# Estimates from a network trained on simulations for real and hypothetical materials

[ML-r2SCAN+U] CoY₂BaO₅ (No. 71), (011) face, from the bulk band edges: ionization potential = 2.77 eV
[ML-hybrid DFT (HSE06)] ScInAl2O6 (P21/m), (10-3) surface, from the bulk band edges: ionization potential = 8.09 eV
[ML-DFT (r2SCAN)] Gd₂OS₂ (No. 14), (102̄) face, from the bulk band edges: ionization potential = 5.75 eV
[ML-hybrid DFT (HSE06)] Lu2Mn2O5 (P-3m1), (01-11) surface, from the bulk band edges: ionization potential = 4.71 eV